Rough figures, taken from calculations and perturbed at random

monoclinic HfO2, W at a Hf site paired with an O_i interstitial | approximate HSE06 | binding energy of the +3 complex -0.57 eV
α-quartz SiO2 (P3221), nearest-neighbour pair of the Ge-on-Si substitution and the N-on-O substitution | approximate HSE06 | pair binding energy (Ge_Si(0) + N_O(+1) → Ge_Si–N_O(+1)) 0.18 eV
wurtzite AlN, Li_Al substitution next to Zn substituting for Al | approximate HSE06 | binding energy (positive if they attract) (Fermi level at mid-gap) -1.35 eV
BN (F-43m), C on B's site next to a vacancy of B | approximate HSE06 | binding energy (positive if they attract) (C_B(+1) + v_B(-1) → C_B–v_B(0)) 2 eV
HfZrO4 (Pc), C on O's site next to interstitial H, an ordered alloy | approximate HSE06 | +3/+1 ionization level above the VBM 2.32 eV
sapphire (Al2O3), substitutional Ca on the Al sublattice next to Ge on the Al site | approximate HSE06 (remark: some electrons of Ca_Al–Ge_Al(-4) may be the host's own; some electrons of Ge_Al(-3) may be the host's own) | complex binding energy with E_F at the conduction band's bottom -0.89 eV
beta-Ga2O3 (C2/m), C-on-O substitution adjacent to Si substituting for Ga | approximate HSE06 | complex binding energy for total charge 0 0.62 eV
silicon, pair made of gold on a lattice site and the vanadium interstitial | approximate HSE | association energy for (Au_Si–vanadium_i)^{0} formed from Au_Si^{-1} + vanadium_i^{+1} (> 0 is attractive) 1.83 eV
bulk 2H-WSe2, O_Se-V_W pair | approximate HSE06 | binding energy (positive if they attract) (Fermi level at the valence band's top) 1.13 eV
zinc-blende GaAs, B substituting for Ga as a nearest neighbour of the Ga_As substitutional defect | approximate HSE06 (remark: B_Ga–Ga_As can rearrange into a lower defect) | reaction energy gain for B_Ga(0) + Ga_As(0) → B_Ga–Ga_As(0) 0.41 eV
ZrO2 (P21/c), Al hopping via vacancies, monoclinic, on Zr's site, paired with a vacancy of Zr, charge -5 | approximate r2SCAN (remark: The guest and the vacancy have formal charges of one sign, so they may repel, and be kept together only by the definition) | migration energy (along [0 0 1]) 1.73 eV
4H-SiC, vacant C site and one Mg atom in place of a host Si atom on neighbouring sites | approximate HSE06 | neutral binding energy 5.17 eV
sinoite (Si2N2O), complex of substitutional Al on the Si sublattice and a missing N atom | approximate HSE06 (remark: Al_Si–v_N can rearrange into a lower defect; v_N(0) can rearrange into a lower defect; v_N can rearrange into a lower defect) | binding energy for E_F pinned at mid-gap 1.2 eV
zincite (ZnO), single Sn atom replacing Zn adjacent to Ag at a site normally held by Zn | approximate HSE06 | binding energy with the Fermi level at the conduction band's bottom 0.8 eV
bixbyite In2O3, Mg substituting for In with substitutional N on the O site as its nearest neighbour | approximate HSE06 | thermodynamic +2/+1 level above the valence band 1.93 eV
zinc-blende GaP (F-43m), Zn_Ga substitution paired with a missing P atom | approximate HSE06 (remark: v_P can rearrange into a lower defect) | complex binding energy with E_F at mid-gap 0.34 eV